- Ti(0001)/BeO(10−10) (wurtzite structure): ML-r2SCAN+rVV10 with HSE06 band edges electron barrier 4.59 eV